A fitted model's guesses (not first-principles results).

ML-r2SCAN run on La5Pd5Co2 [C2/m] finished: resistivity × MFP along the best axis = 24.2 ×10⁻¹⁶ Ω m²
ML-r2SCAN run on Sr2CuTi8 [P4/mmm] finished: resistivity × MFP along the best axis = 23.0 ×10⁻¹⁶ Ω m²
ML-r2SCAN run on Rh4ZnSi2 [C2/m, no. 12] finished: resistivity × MFP along the best axis = 9.9 ×10⁻¹⁶ Ω m²
ML-r2SCAN run on V3Ni5 [Cmmm, no. 65] finished: resistivity × MFP along the best axis = 12.3 ×10⁻¹⁶ Ω m²
ML-r²SCAN+rVV10 run on AuGe2S2 [C2/m, no. 12] finished: resistivity × MFP along the best axis = 24.1 ×10⁻¹⁶ Ω m²
ML-r2SCAN run on LaMgAuCr2 [Imm2, no. 44] finished: resistivity × MFP along the best axis = 21.4 ×10⁻¹⁶ Ω m²
ML-r2SCAN run on SrFe3Ge2 [P63/mmc] finished: resistivity × MFP along the best axis = 11.5 ×10⁻¹⁶ Ω m²
ML-r2SCAN run on Hf2Co2Ga3 [C2/m, no. 12] finished: resistivity × MFP along the best axis = 14.4 ×10⁻¹⁶ Ω m²
ML-r2SCAN run on STi2Ir2 [Cm] finished: resistivity × MFP along the best axis = 19.1 ×10⁻¹⁶ Ω m²
ML-r2SCAN run on CaTi4Sc2 [R-3m, no. 166] finished: resistivity × MFP along the best axis = 21.7 ×10⁻¹⁶ Ω m²
ML-r2SCAN run on Ca2Mg3Pt2In [Aem2, no. 39] finished: resistivity × MFP along the best axis = 13.4 ×10⁻¹⁶ Ω m²
ML-r2SCAN run on Hf2Pd2Al [Cmmm, no. 65] finished: resistivity × MFP along the best axis = 9.2 ×10⁻¹⁶ Ω m²
ML-r2SCAN run on K4Au3S [Pm, no. 6] finished: resistivity × MFP along the best axis = 28.4 ×10⁻¹⁶ Ω m²
ML-r2SCAN run on Ti6V5Mo5C6 [P2/m, no. 10] finished: resistivity × MFP along the best axis = 14.3 ×10⁻¹⁶ Ω m²
ML-r2SCAN run on Ba2AuPt3Sb4 [P-4m2] finished: resistivity × MFP along the best axis = 16.2 ×10⁻¹⁶ Ω m²
ML-r2SCAN run on LuCo6Ge6 [P6/mmm] finished: resistivity × MFP along the best axis = 18.1 ×10⁻¹⁶ Ω m²
ML-r2SCAN run on Y3Zn3CoAgPd4 [P-1, no. 2] finished: resistivity × MFP along the best axis = 16.0 ×10⁻¹⁶ Ω m²
ML-r2SCAN run on Zr2FePd [P4/mmm, no. 123] finished: resistivity × MFP along the best axis = 9.4 ×10⁻¹⁶ Ω m²
ML-r2SCAN run on MnCo6Al5 [Cmmm] finished: resistivity × MFP along the best axis = 13.9 ×10⁻¹⁶ Ω m²
ML-r2SCAN run on CaAuNiAl2 [P-1, no. 2] finished: resistivity × MFP along the best axis = 11.9 ×10⁻¹⁶ Ω m²
ML-r2SCAN run on SrPdMg2Ge [I4mm] finished: resistivity × MFP along the best axis = 13.9 ×10⁻¹⁶ Ω m²
ML-r2SCAN run on Pr3Co11B4 [P6/mmm, no. 191] finished: resistivity × MFP along the best axis = 20.7 ×10⁻¹⁶ Ω m²
ML-r2SCAN run on Y3Co2Si [P4/mmm] finished: resistivity × MFP along the best axis = 18.8 ×10⁻¹⁶ Ω m²
ML-r2SCAN run on GdZn6Ga6 [Immm, no. 71] finished: resistivity × MFP along the best axis = 13.3 ×10⁻¹⁶ Ω m²
ML-r2SCAN run on WCo2RuSi4 [P-6m2, no. 187] finished: resistivity × MFP along the best axis = 9.3 ×10⁻¹⁶ Ω m²
ML-r2SCAN run on MoCrAl2B2 [P63/mmc] finished: resistivity × MFP along the best axis = 17.8 ×10⁻¹⁶ Ω m²
ML-r2SCAN run on La5Sn3P [P63/mcm, no. 193] finished: resistivity × MFP along the best axis = 235 ×10⁻¹⁶ Ω m²
ML-r2SCAN run on SrCu4Zn9 [I4/mcm] finished: resistivity × MFP along the best axis = 14.7 ×10⁻¹⁶ Ω m²
ML-r2SCAN run on Hf2TiZn6 [Amm2, no. 38] finished: resistivity × MFP along the best axis = 13.3 ×10⁻¹⁶ Ω m²
ML-r2SCAN run on La2Al3In3Ni2 [P21, no. 4] finished: resistivity × MFP along the best axis = 21.6 ×10⁻¹⁶ Ω m²
ML-r2SCAN run on Li2Ir [I4/mcm, no. 140] finished: resistivity × MFP along the best axis = 6.9 ×10⁻¹⁶ Ω m²
ML-r2SCAN run on Au2Pt6CuB [R-3m, no. 166] finished: resistivity × MFP along the best axis = 8.8 ×10⁻¹⁶ Ω m²